ML estimates for materials that may not exist.

| Formula | Space group | Method | Electron effective mass [electron masses] |
|---|---|---|---|
| monoclinic NbAg$_{2}$O$_{2}$N | C2/c, monoclinic | ML-r2SCAN | 0.8 |
| CdO₂Sr | Pnma | ML-r2SCAN | 0.3 |
| Ga3SbS6 | R3 | ML-r²SCAN+rVV10 | 0.6 |
| monoclinic InFeMg$_{3}$N$_{4}$ | C2/c, monoclinic | ML-r2SCAN | 3 |
| monoclinic AlSbP$_{2}$O$_{12}$S | Cc, monoclinic | ML-r2SCAN | 0.8 |
| YAgS2 | I41md | ML-r2SCAN | 0.3 |
| trigonal InAgBaF$_{6}$ | P312, trigonal | ML-r2SCAN | 0.6 |
| monoclinic CdSr$_{2}$N$_{2}$ | P2$_{1}$/c, monoclinic | ML-r2SCAN | 0.24 |
| orthorhombic CrCuGeS$_{4}$ | Imma, orthorhombic | ML-r2SCAN | 0.5 |
| cubic Sn$_{3}$Mg$_{8}$Si | Pm$\bar{3}$m, cubic | ML-r2SCAN | 0.27 |
| rhombohedral Ca$_{4}$TeS$_{3}$ | R3m, rhombohedral | ML-r²SCAN+rVV10 | 0.7 |
| rhombohedral ScLi$_{5}$O$_{4}$ | R3m, rhombohedral | ML-r2SCAN | 1.4 |
| orthorhombic Mo$_{6}$Bi$_{9}$S$_{26}$Br$_{11}$ | Pmc2$_{1}$, orthorhombic | ML-r2SCAN | 2.1 |
| trigonal ScZnAgF$_{6}$ | P$\bar{3}$1c, trigonal | ML-r2SCAN | 0.6 |
| monoclinic C$_{12}$H$_{15}$NiSe$_{5}$ | P2$_{1}$, monoclinic | ML-r²SCAN+rVV10 | 8 |
| monoclinic Ga$_{4}$Y$_{2}$Sr$_{6}$O$_{15}$ | C2, monoclinic | ML-r2SCAN | 0.4 |
| Fr$_{2}$AgBiI$_{6}$ | Fm$\bar{3}$m | ML-r²SCAN+rVV10 | 0.24 |
| triclinic Sc$_{2}$Zr$_{2}$Hf$_{12}$Te$_{2}$O$_{33}$ | P$\bar{1}$, triclinic | ML-r²SCAN+rVV10 | 3 |
| monoclinic Bi$_{3}$Ta$_{4}$Ca$_{5}$O$_{20}$ | C2/c, monoclinic | ML-r2SCAN | 4 |
| triclinic C$_{21}$H$_{17}$Nb | P$\bar{1}$, triclinic | ML-r²SCAN+rVV10 | 8 |
| tetragonal Fe$_{8}$Ba$_{6}$Te$_{15}$ | I4/m, tetragonal | ML-r2SCAN | 4 |
| monoclinic MoFe$_{9}$In$_{3}$O$_{9}$F$_{14}$ | Pm, monoclinic | ML-r²SCAN+U | 0.8 |
| cubic TiAg$_{2}$Br$_{6}$ | Fm$\bar{3}$m, cubic | ML-r²SCAN+rVV10 | 2.3 |
| monoclinic AlLi$_{5}$S$_{4}$ | P2$_{1}$/m, monoclinic | ML-r2SCAN | 0.6 |